Compound	Symmetry	Functional	Lead of parallel spins over the best other order [meV per magnetic atom]
rhombohedral Ca₂BeNiO₅	R3̄m	ML-r2SCAN+U	-2